Crystal & Functional & Remark & Result \\
\hline
GaAs$_{1-x}$P$_{x}$ (x = 0.375)/Al$_{0.875}$Ga$_{0.125}$As$_{0.6875}$Sb$_{0.3125}$ heterojunction (substrate: GaAs(001)) & ML-HSE06 with spin–orbit coupling & this method failed a lab check & conduction-band offset (Al$_{0.875}$Ga$_{0.125}$As$_{0.6875}$Sb$_{0.3125}$ minus GaAs$_{0.625}$P$_{0.375}$) -0.12 eV \\
In$_{0.1875}$Al$_{0.4375}$Ga$_{0.375}$As/In$_{x}$Al$_{1-x}$P (x = 0.75) heterojunction (substrate: GaAs(110)) & ML-HSE06 with spin–orbit coupling & this method failed a lab check & conduction-band offset (In$_{0.75}$Al$_{0.25}$P minus In$_{0.1875}$Al$_{0.4375}$Ga$_{0.375}$As) -0.07 eV \\
In0.125Al0.375Ga0.5N/In0.1875Ga0.8125N on Cd0.0625Zn0.9375O(0001) & ML-HSE06 with spin–orbit coupling & this method failed a lab check & conduction-band offset (In$_{0.1875}$Ga$_{0.8125}$N minus In$_{0.125}$Al$_{0.375}$Ga$_{0.5}$N) -0.55 eV \\
In$_{0.0625}$Al$_{0.6875}$Ga$_{0.25}$Sb/In$_{0.25}$Al$_{0.75}$As$_{0.625}$Sb$_{0.375}$ heterojunction (substrate: In$_{0.25}$Al$_{0.75}$As(001)) & ML-HSE06 with spin–orbit coupling & this method failed a lab check & conduction-band offset (In$_{0.25}$Al$_{0.75}$As$_{0.625}$Sb$_{0.375}$ minus In$_{0.0625}$Al$_{0.6875}$Ga$_{0.25}$Sb) 0.11 eV \\
Mg$_{x}$Zn$_{1-x}$O (x = 0.3125)/GaN heterojunction (substrate: ZnO(10$\bar{1}$0)) & ML-HSE06 with spin–orbit coupling & this method failed a lab check & conduction-band offset (GaN minus Mg$_{0.3125}$Zn$_{0.6875}$O) -0.10 eV \\
Ge0.875Sn0.125/InP on GaAs(110) & ML-HSE06 with spin–orbit coupling & this method failed a lab check & conduction-band offset (InP minus Ge$_{0.875}$Sn$_{0.125}$) 0.14 eV \\
In$_{x}$Ga$_{1-x}$As (x = 0.5)/In$_{x}$Al$_{1-x}$P (x = 0.5625) heterojunction (substrate: InP(001)) & ML-HSE06 with spin–orbit coupling & this method failed a lab check & conduction-band offset (In$_{0.5625}$Al$_{0.4375}$P minus In$_{0.5}$Ga$_{0.5}$As) 0.68 eV \\
GaAs/AlAs$_{1-x}$P$_{x}$ (x = 0.125) heterojunction (substrate: InP(001)) & ML-HSE06 with spin–orbit coupling & this method failed a lab check & conduction-band offset (AlAs$_{0.875}$P$_{0.125}$ minus GaAs) 0.30 eV \\
Si$_{1-x}$Sn$_{x}$ (x = 0.125)/AlP heterojunction (substrate: GaAs(001)) & ML-HSE06 with spin–orbit coupling & this method failed a lab check & conduction-band offset (AlP minus Si$_{0.875}$Sn$_{0.125}$) -0.07 eV \\
Al$_{0.1875}$Ga$_{0.8125}$As$_{0.75}$P$_{0.25}$/Al$_{x}$Ga$_{1-x}$As (x = 0.6875) heterojunction (substrate: GaAs(001)) & ML-HSE06 with spin–orbit coupling & this method failed a lab check & conduction-band offset (Al$_{0.6875}$Ga$_{0.3125}$As minus Al$_{0.1875}$Ga$_{0.8125}$As$_{0.75}$P$_{0.25}$) 0.01 eV \\
Al$_{x}$Ga$_{1-x}$Sb (x = 0.875)/AlAs$_{1-x}$Sb$_{x}$ (x = 0.625) heterojunction (substrate: GaSb(001)) & ML-HSE06 with spin–orbit coupling & this method failed a lab check & conduction-band offset (AlAs$_{0.375}$Sb$_{0.625}$ minus Al$_{0.875}$Ga$_{0.125}$Sb) -0.26 eV \\
InAs$_{1-x}$P$_{x}$ (x = 0.875)/In$_{0.4375}$Al$_{0.5625}$As$_{0.625}$Sb$_{0.375}$ heterojunction (substrate: InP$_{0.9375}$Sb$_{0.0625}$(001)) & ML-HSE06 with spin–orbit coupling & this method failed a lab check & conduction-band offset (In$_{0.4375}$Al$_{0.5625}$As$_{0.625}$Sb$_{0.375}$ minus InAs$_{0.125}$P$_{0.875}$) 0.52 eV \\
InAs0.625P0.375/InAs on InAs(110) & ML-HSE06 with spin–orbit coupling & this method failed a lab check & conduction-band offset (InAs minus InAs$_{0.625}$P$_{0.375}$) -0.11 eV \\
Al$_{0.5}$Ga$_{0.5}$As$_{0.4375}$P$_{0.5625}$/In$_{0.5}$Al$_{0.3125}$Ga$_{0.1875}$As$_{0.8125}$P$_{0.1875}$ heterojunction (substrate: Ge(110)) & ML-HSE06 with spin–orbit coupling & this method failed a lab check & conduction-band offset (In$_{0.5}$Al$_{0.3125}$Ga$_{0.1875}$As$_{0.8125}$P$_{0.1875}$ minus Al$_{0.5}$Ga$_{0.5}$As$_{0.4375}$P$_{0.5625}$) -0.21 eV \\
Zn$_{x}$Mg$_{1-x}$Se (x = 0.3125)/AlAs heterojunction (substrate: GaAs(001)) & ML-HSE06 with spin–orbit coupling & this method failed a lab check & conduction-band offset (AlAs minus Zn$_{0.3125}$Mg$_{0.6875}$Se) 0.01 eV \\
Mg$_{x}$Zn$_{1-x}$O (x = 0.3125)/AlN heterojunction (substrate: Mg$_{0.0625}$Zn$_{0.9375}$O(0001)) & ML-HSE06 with spin–orbit coupling & this method failed a lab check & conduction-band offset (AlN minus Mg$_{0.3125}$Zn$_{0.6875}$O) 1.23 eV \\
Al$_{0.0625}$Ga$_{0.9375}$As$_{0.9375}$Sb$_{0.0625}$/Hg$_{0.125}$Cd$_{0.875}$S$_{0.4375}$Se$_{0.5625}$ heterojunction (substrate: InP(001)) & ML-HSE06 with spin–orbit coupling & this method failed a lab check & conduction-band offset (Hg$_{0.125}$Cd$_{0.875}$S$_{0.4375}$Se$_{0.5625}$ minus Al$_{0.0625}$Ga$_{0.9375}$As$_{0.9375}$Sb$_{0.0625}$) -0.41 eV \\
ZnSe$_{1-x}$Te$_{x}$ (x = 0.3125)/In$_{x}$Al$_{1-x}$As (x = 0.875) heterojunction (substrate: InP(001)) & ML-HSE06 with spin–orbit coupling & this method failed a lab check & conduction-band offset (In$_{0.875}$Al$_{0.125}$As minus ZnSe$_{0.6875}$Te$_{0.3125}$) -0.72 eV \\
Hg0.625Mg0.375Se/InAs on InAs(001) & ML-HSE06 with spin–orbit coupling & this method failed a lab check & conduction-band offset (InAs minus Hg$_{0.625}$Mg$_{0.375}$Se) -0.03 eV \\
CdS$_{1-x}$Se$_{x}$ (x = 0.8125)/InAs$_{1-x}$P$_{x}$ (x = 0.625) heterojunction (substrate: GaSb(001)) & ML-HSE06 with spin–orbit coupling & this method failed a lab check & conduction-band offset (InAs$_{0.375}$P$_{0.625}$ minus CdS$_{0.1875}$Se$_{0.8125}$) -0.03 eV \\
Al0.6875Ga0.3125Sb/In0.1875Ga0.8125Sb on In0.275Al0.725As(110) & ML-HSE06 with spin–orbit coupling & this method failed a lab check & conduction-band offset (In$_{0.1875}$Ga$_{0.8125}$Sb minus Al$_{0.6875}$Ga$_{0.3125}$Sb) -0.03 eV \\
AlP/Zn$_{x}$Cd$_{1-x}$Se (x = 0.8125) heterojunction (substrate: GaP(001)) & ML-HSE06 with spin–orbit coupling & this method failed a lab check & conduction-band offset (Zn$_{0.8125}$Cd$_{0.1875}$Se minus AlP) 0.19 eV \\
In0.6875Ga0.3125As/Zn0.6875Mg0.3125Se on In0.25Ga0.75As(001) & ML-HSE06 with spin–orbit coupling & this method failed a lab check & conduction-band offset (Zn$_{0.6875}$Mg$_{0.3125}$Se minus In$_{0.6875}$Ga$_{0.3125}$As) 0.77 eV \\
Zn$_{x}$Cd$_{1-x}$Se (x = 0.6875)/Zn$_{0.5625}$Mg$_{0.4375}$Se$_{0.75}$Te$_{0.25}$ heterojunction (substrate: Zn$_{0.875}$Cd$_{0.125}$Se(001)) & ML-HSE06 with spin–orbit coupling & this method failed a lab check & conduction-band offset (Zn$_{0.5625}$Mg$_{0.4375}$Se$_{0.75}$Te$_{0.25}$ minus Zn$_{0.6875}$Cd$_{0.3125}$Se) 0.53 eV \\
In0.9375Ga0.0625P/Cd0.5625Mg0.4375S0.75Se0.25 on Zn0.125Cd0.875Se(001) & ML-HSE06 with spin–orbit coupling & this method failed a lab check & conduction-band offset (Cd$_{0.5625}$Mg$_{0.4375}$S$_{0.75}$Se$_{0.25}$ minus In$_{0.9375}$Ga$_{0.0625}$P) 0.31 eV \\
Al$_{x}$Ga$_{1-x}$N (x = 0.1875)/In$_{0.0625}$Al$_{0.5}$Ga$_{0.4375}$N heterojunction (substrate: Al$_{0.5}$Ga$_{0.5}$N(10$\bar{1}$0)) & ML-HSE06 with spin–orbit coupling & this method failed a lab check & conduction-band offset (In$_{0.0625}$Al$_{0.5}$Ga$_{0.4375}$N minus Al$_{0.1875}$Ga$_{0.8125}$N) 0.11 eV \\
In$_{0.125}$Al$_{0.875}$As$_{0.5}$P$_{0.5}$/GaAs$_{1-x}$P$_{x}$ (x = 0.1875) heterojunction (substrate: InP(001)) & ML-HSE06 with spin–orbit coupling & this method failed a lab check & conduction-band offset (GaAs$_{0.8125}$P$_{0.1875}$ minus In$_{0.125}$Al$_{0.875}$As$_{0.5}$P$_{0.5}$) -0.16 eV \\
CdSe/Zn$_{x}$Mg$_{1-x}$Te (x = 0.5) heterojunction (substrate: CdTe(110)) & ML-HSE06 with spin–orbit coupling & this method failed a lab check & conduction-band offset (Zn$_{0.5}$Mg$_{0.5}$Te minus CdSe) 1.39 eV \\
In$_{0.1875}$Ga$_{0.8125}$As$_{0.1875}$Sb$_{0.8125}$/In$_{0.5625}$Al$_{0.25}$Ga$_{0.1875}$As$_{0.8125}$P$_{0.1875}$ heterojunction (substrate: GaSb(001)) & ML-HSE06 with spin–orbit coupling & this method failed a lab check & conduction-band offset (In$_{0.5625}$Al$_{0.25}$Ga$_{0.1875}$As$_{0.8125}$P$_{0.1875}$ minus In$_{0.1875}$Ga$_{0.8125}$As$_{0.1875}$Sb$_{0.8125}$) -0.21 eV \\
Cd$_{x}$Mg$_{1-x}$Se (x = 0.0625)/GaSb heterojunction (substrate: InAs(001)) & ML-HSE06 with spin–orbit coupling & this method failed a lab check & conduction-band offset (GaSb minus Cd$_{0.0625}$Mg$_{0.9375}$Se) -0.19 eV \\
In$_{0.5}$Al$_{0.1875}$Ga$_{0.3125}$P/Si$_{1-x}$Ge$_{x}$ (x = 0.375) heterojunction (substrate: GaAs(001)) & ML-HSE06 with spin–orbit coupling & this method failed a lab check & conduction-band offset (Si$_{0.625}$Ge$_{0.375}$ minus In$_{0.5}$Al$_{0.1875}$Ga$_{0.3125}$P) -0.55 eV \\
InAs/CdS$_{1-x}$Se$_{x}$ (x = 0.1875) heterojunction (substrate: InP(001)) & ML-HSE06 with spin–orbit coupling & this method failed a lab check & conduction-band offset (CdS$_{0.8125}$Se$_{0.1875}$ minus InAs) 0.25 eV \\